Estimated by a model fitted to DFT

Crystal & Method & Remark & Interfacial work of separation [J m⁻²] \\
\hline
Ta2B(001)/ilmenite-type CaSnO3(01-12) & ML-estimated r²SCAN+rVV10 & this method failed a lab check: work of separation & 2.8 \\
AgCl(100)/Ca4As2O(001) & ML-estimated r²SCAN+rVV10 & - & 1.23 \\
film of CoAl(110) on quartz-type GeO2(0001) & ML-estimated r²SCAN+rVV10 & this method failed a lab check: a work of adhesion's change between two substrates & 0.41 \\
MgO(100)/LuNiSb(100) & ML-estimated r²SCAN+rVV10 & - & 0.87 \\
ZrW2(110)/RuAs2(010) & ML-estimated r²SCAN+rVV10 & this method failed a lab check: work of separation & 3.87 \\
Ta2B(101)/BaF2(111) & ML-estimated r²SCAN+rVV10 & this method failed a lab check: work of separation & 1.16 \\
Fm-3m HgPo(110) on Pm-3m TiIr3(100) & ML-estimated r²SCAN+rVV10 & - & 2.96 \\
R-3m RbLaO2(0001) on P63/m Sr3GaN3(0001) & ML-estimated r²SCAN+rVV10 & - & 0.26 \\
C2/m Nb6C5(110) on P63/mmc Tl(10-11) & ML-estimated r²SCAN+rVV10 & - & 1.74 \\
I-4 Cu2ZnGeTe4(001) on I4/mcm Ba3TiS5(001) & ML-estimated r²SCAN+rVV10 & - & 1.13 \\
film of Al(001) on ZnGa2O4(001) & ML-estimated r²SCAN+rVV10 & this method failed a lab check: a work of adhesion's change between two substrates & 1.46 \\
SrV2O6(100)/CuSbS2(001) & ML-estimated r²SCAN+rVV10 & - & 0.39 \\